Estimated by a model fitted to DFT

monoclinic HfO2, Li on Hf's site next to interstitial F
functional: estimated HSE06
remark: shallow levels aren't counted
ε(-2/-4) above the valence band maximum: 2.53 eV